A chlorine dopant on a sulfur site (ClS) in Cs2 Ni3 S4 (P6_3/mmc, #194) was studied in ML-r2SCAN+rVV10 with HSE06 band edges (remark: further charges may be stable), where its trap level E_t − E_v (0/+) equals 1.0 eV. Within ML-DFT-HSE06, C vacancy in CrSnH26C25 (P-1) (remark: further charges may be stable) is found to have a trap level E_t − E_v (0/+) of 0.2 eV. A vacancy on the barium sublattice (VBa) in Ba4 K1 O6 Rb3 (P-1, #2) was studied in ML-DFT-HSE06 (remark: further charges may be stable), where its trap level E_t − E_v (0/+) equals 0.4 eV. Interstitial lithium (Li_i) in Bi10 Mo3 O24 (C2, #5) was studied in ML-DFT-HSE06 (remark: further charges may be stable), where its trap level E_t − E_v (0/+) equals 3.0 eV.